Properties predicted by machine learning for possibly hypothetical materials (not first-principles results)

ML-r2SCAN run on Nb2RhC in R-3m finished: interband ε_2 at 5 eV = 12.8
ML-r2SCAN run on Fe4Al2O in I4/mmm finished: plasmonic figure of merit −ε′/ε″ at 633 nm = 0.06
ML-r2SCAN+rVV10 run on K3Cu3Ta2S8 in P-1 finished: max. atomic-sphere spin moment m_s = 0.59 μ_B
ML-r2SCAN+U shifted to the HSE06 gap run on Sr4Pb4Mn2Al4O23 in C2/m finished: birefringence at 589 nm = 0.168
ML-r2SCAN run on Th3Fe2Si3 in Cmcm finished: stiffness matrix element C11 = 177 GPa
ML-r2SCAN run on Y3InFeCo in P4_2/mmc finished: stiffness matrix element C11 = 108 GPa
ML-r2SCAN with HSE06 band edges run on MgSb2O4 in P42/mbc, Ni on Mg's site, in the growth that favours it most (remark: further charges may be stable) finished: formation energy at the VBM for charge state +2 = -0.44 eV
ML-r2SCAN run on AcRhF7 in P2_1 finished: magnetization M = 0.068 μ_B/atom
ML-r2SCAN run on HfGeO4 (hafnium germanate) in P2/c finished: stiffness matrix element C33 = 415 GPa
ML-r2SCAN run on Ra2SrUO6 in P2_1/c finished: optical polarizability = 21.5 Å³ per formula unit
ML-r2SCAN run on LiZn7Sn2Pt in R3m finished: stiffness matrix element C13 = 52 GPa
ML-r2SCAN run on Ba6YFe3O12 in I4/mmm finished: tensile modulus = 122 GPa
ML-r2SCAN run on Sr2CaV2O8 in R-3m finished: m_e* (∥ ab) = 2.32 m_e
ML-r2SCAN run on RbSrCoF6 in Imma finished: electron effective mass m_e* along the c direction = 35 m_e
ML-r2SCAN+rVV10 run on Sc6Te2Se in P-62m finished: Drude plasma energy (maximum over directions) = 2.62 eV
ML-r2SCAN+rVV10 with HSE06 band edges run on chalcopyrite silver gallium telluride, tellurium-on-gallium antisite (remark: further charges may be stable) finished: (+1/0) donor level below the conduction band = 0.86 eV